Rough figures, taken from calculations and perturbed at random

| compound | space group | system | method | remark | result |
|---|---|---|---|---|---|
| HfZrO4 | Pc | Al on Hf's site next to W on Hf's site, an ordered alloy | approximate HSE06 | - | transition level above valence band (-1/-2) 5.11 eV |
| CuAu-type In₀.₅Ga₀.₅As | - | Be-for-Ga substitution paired with a Ga-site vacancy, an ordered alloy | approximate HSE06 | Be_Ga–v_Ga can rearrange into a lower defect | transition level above valence band (-2/-3) 1.35 eV |
| bixbyite indium(III) oxide | Ia-3 | N-for-O substitution paired with a Zn-for-In substitution | approximate HSE06 | - | transition level above valence band (+3/+2) 1.35 eV |
| alpha-Al2O3 | R-3c | Si on Al's site next to interstitial H | approximate HSE06 | Si_Al–H_i(-2) has rearranged away from the named sites | transition level above valence band (-1/-2) 6.56 eV |
| zincblende Si₀.₅Ge₀.₅ | F-43m | B-for-Ge substitution paired with a Ge-site vacancy, an ordered alloy | approximate HSE06 | B_Ge–v_Ge(-1) can rearrange into a lower defect; B_Ge–v_Ge(-2) can rearrange into a lower defect | transition level above valence band (-1/-2) 0.56 eV |
| monoclinic hafnia | - | C-for-O substitution paired with a Sr-for-Hf substitution | approximate HSE06 | - | transition level above valence band (-3/-4) 4.23 eV |
| diamond-cubic germanium | Fd-3m | substitutional C paired with substitutional C | approximate HSE06 | - | transition level above valence band (0/-1) 0.02 eV |
| β-silicon nitride | P6₃/m | Si-site vacancy paired with H at an interstitial site | approximate HSE06 | the host may rearrange around v_Si–H_i(0); the host may rearrange around v_Si–H_i(-1) | transition level above valence band (0/-1) 0.91 eV |
| A-lanthana | - | N-for-O substitution | approximate HSE06 | the host may rearrange around N_O(+7); N_O(+7) may not be converged; the host may rearrange around N_O(+5); N_O(+5) may not be converged | transition level above valence band (+7/+5) 0.98 eV |
| diamond (carbon) | - | substitutional O paired with substitutional O | approximate HSE06 | - | transition level above valence band (+1/0) 2.4 eV |
| C-type scandia | - | F-for-O substitution paired with a Zr-for-Sc substitution | approximate HSE06 | - | transition level above valence band (-1/-2) 5.39 eV |
| B4 zinc(II) oxide | - | Cu-for-Zn substitution paired with a F-for-O substitution | approximate HSE06 | - | transition level above valence band (+1/0) 2.31 eV |